Q: What does ML-MS2 give for CuGe2O5 [Pmma, No. 51]?
A: The ΔHf is -1.45 eV per atom.

Task: estimate the ML-DFT (r2SCAN) result for Ti2Re3Ga [P63/mmc, No. 194].
Answer: ΔHf -0.36 eV per atom